Machine-learning estimates for real and hypothetical materials (not simulated directly).

| Formula | Symmetry | Theory | Result |
|---|---|---|---|
| Na3CdAg3Cl8 | Cmmm | ML-HSE | estimated SOC-corrected band gap 3.65 eV |
| monoclinic Sr$_{2}$NaScO$_{6}$ | No. 14 | ML-r²SCAN | highest long-wavelength LO phonon frequency ω$_{LO}$ 834 cm⁻¹ |